# A fitted model's guesses for possibly hypothetical materials (not simulated directly)

Compound & Theory & Remark & Density [g/cm3] \\
\hline
amorphous Sb48Se25Te27 & ML-r²SCAN+rVV10 & a learned potential made the glass & 5.7 \\
amorphous Ca$_{0.6}$Ta$_{0.24}$Hf$_{0.11}$Sr$_{0.05}$O$_{1.47}$ & ML-r²SCAN+rVV10 & a learned potential made the glass & 5.3 \\
amorphous Ga$_{0.71}$Ge$_{0.23}$Zn$_{0.06}$O$_{1.585}$ & ML-r²SCAN+rVV10 & a learned potential made the glass & 5.0 \\
amorphous B$_{10}$Co$_{38}$Nb$_{14}$Si$_{38}$ & ML-r²SCAN & a learned potential made the glass & 6.7 \\
amorphous Al50Mg35P15 oxide & ML-r²SCAN+rVV10 & a learned potential made the glass & 2.9 \\
amorphous Mo52B21Zn18Al9 & ML-r²SCAN & a learned potential made the glass & 8.2 \\
amorphous Ge$_{49}$S$_{18}$Te$_{33}$ & ML-r²SCAN+rVV10 & a learned potential made the glass & 5.0 \\
amorphous Hf$_{0.69}$Zr$_{0.2}$Si$_{0.11}$O$_x$N$_y$ (N/(N+O) = 0.2) & ML-r²SCAN+rVV10 & a learned potential made the glass & 8.2 \\
amorphous Sb$_{14}$Se$_{70}$Sn$_{16}$ & ML-r²SCAN+rVV10 & a learned potential made the glass & 5.0 \\
amorphous Ti$_{0.76}$Ta$_{0.24}$O$_{2.12}$ & ML-r²SCAN+rVV10 & a learned potential made the glass & 5.1 \\
amorphous Ti77Pb12Si11 oxide & ML-r²SCAN+rVV10 & a learned potential made the glass & 4.4 \\
amorphous Si50Hf30Al20 oxynitride with 37% N & ML-r²SCAN+rVV10 & a learned potential made the glass & 5.1 \\
amorphous Nb$_{0.87}$La$_{0.13}$O$_{2.37}$ & ML-r²SCAN+rVV10 & a learned potential made the glass & 4.6 \\
amorphous Zn$_{0.45}$W$_{0.44}$Ga$_{0.11}$O$_{1.935}$ & ML-r²SCAN+rVV10 & a learned potential made the glass & 5.8 \\
amorphous Si$_{0.65}$Mg$_{0.16}$Al$_{0.12}$Sc$_{0.07}$O$_x$N$_y$ (N/(N+O) = 0.14) & ML-r²SCAN+rVV10 & a learned potential made the glass & 2.7 \\
amorphous In55Y23Zn14Sn8 oxide & ML-r²SCAN+rVV10 & a learned potential made the glass & 6.3 \\